Machine-learning estimates, not calculations

Within ML-estimated r2SCAN+rVV10, the TiAl-terminated antiperovskite-structured Ti3AlN (001)–Cu3Au (111) interface (remark: this method has passed no lab check, and failed one on pairs that react) is found to have a work of separation of 3 J/m².

Pm-3m Ti3InN (100) deposited on C2/m Ni3Sn4 (100) was studied in ML-estimated r2SCAN+rVV10, where its work of separation equals 3.4 J/m².